Estimates, from a fitted model

Columns: ML-estimated mean atomic volume [Å³]; ML-estimated Debye temperature [K]; ML-estimated Young's modulus [GPa]; ML-estimated ΔH_f [eV/at.]
BaSm2MnO5 [P4/mbm] = 14.9, 350, 150, -3.23
LiO₄Zr₂ = 11.8, 509, 160, -3.37
Mo₃NaNiO₁₃Y₃ = 12.2, 474, 160, -2.70
Eu₃Fe₃NaNb₃O₁₇ = 12.3, 442, 170, -2.76
PH₁₁C₃BrClO = 11.7, 231, 13, -0.37
NaAuSe1.8S0.2 = 24, 150, 27, -0.52
Ca₂O₁₀RbSc₅ = 13.1, 570, 170, -3.60
Ba₂Gd₂O₁₃Sn₄ = 13.8, 462, 210, -2.71